# Properties predicted by machine learning

* YbSbO3 (space group Pnma), (012) surface, from the bulk band edges: ML-DFT (r2SCAN) ionization potential (IP) 5.00 eV
* zinc fluoride (space group Fm$\bar{3}$m, No. 225), (100) slab: ML-r²SCAN+rVV10 ionization potential (IP) 8.89 eV
* BaSiP$_{2}$ (space group I$\bar{4}$2d, No. 122), (111) slab: ML-DFT (r2SCAN) ionization potential (IP) 3.86 eV
* a-Al$_{8}$Se$_{92}$: ML-DFT (r2SCAN) (remark: a learned potential made the glass) static dielectric constant ε$_{0}$ 8.5
* Ta2Fe5NiRu3Pt3 (space group Cm): ML-DFT (r2SCAN) ω$_{p}$ 2.93 eV
* Ag$_{2}$MnSnCl$_{6}$ (space group R$\bar{3}$, No. 148): ML-r²SCAN+U+rVV10 and PBEsol+U ε(0) 17.9
* amorphous As76Sr24 oxide: ML-DFT (r2SCAN) (remark: a learned potential made the glass) formation energy E$_{f}$ -2.12 eV atom⁻¹
* La$_{2}$PtO$_{4}$ (space group Cmce, No. 64), neutral V$_\text{O}$, O-rich: ML-DFT (r2SCAN) ΔE$_{f}$ 3.20 eV
* Al$_{2}$Cr$_{3}$Fe$_{3}$Pt$_{8}$ (space group P2/m, No. 10), (001) slab: ML-DFT (r2SCAN) meta-GGA (r2SCAN) adsorption energy for *N 0.46 eV
* Mn$_{2}$SbP (space group P4/nmm, No. 129): ML-DFT-PBEsol electron-phonon resistivity at 300 K 65 uOhm cm
* V$_{3}$Sn/a-HfSiO$_{4}$: ML-DFT (r2SCAN) (remark: a learned potential made the glass) unrelaxed work of separation 0.60 J/m^2
* sodium zirconium arsenate (space group R$\bar{3}$c, No. 167): ML-DFT (r2SCAN) effective mass of holes 2.57 m0
* Hf$_{3}$Co/a-HfSiO$_{4}$, with 7 O/nm² at the interface: ML-DFT (r2SCAN) (remark: a learned potential made the glass; this method failed a lab check) effective gate work function φ$_{m}$,eff 3.85 eV
* α-Ga$_{2}$O$_{3}$(0001) contacted by NbNi$_{3}$: ML-r²SCAN with HSE06 band edges (remark: this method failed a lab check) electron injection barrier 0.72 eV
* LiAlGeO$_{4}$ (space group P4$_{1}$22, No. 91), neutral V$_\text{O}$, O-rich: ML-DFT (r2SCAN) ΔE$_{f}$ 5.39 eV
* CaHg3O2 (space group C2/m), Hg and Ca on each other's sites, charge: 0: ML-DFT (r2SCAN) swap energy ΔE$_{swap}$ for two nearby atoms 1.80 eV